PtInGe (R-3m, #166) by ML-r2SCAN meta-GGA -> predicted E_gap 0.0 eV
ZrO(CO3) (Pbcm) by ML-rev-vdW-DF2 -> predicted E_gap 3.4 eV
ZnGeC (P1, #1) by ML-r2SCAN meta-GGA -> predicted E_gap 0.0 eV
Zn2Mn(AsO4)2 (P-1, #2) by ML-r2SCAN+U -> predicted E_gap 1.9 eV